silicon yttrium titanium oxynitride glass (Si0.56Y0.32Ti0.12O1.162N0.452) by an ML model of a learned potential => ρ_mass 3.7 g cm⁻³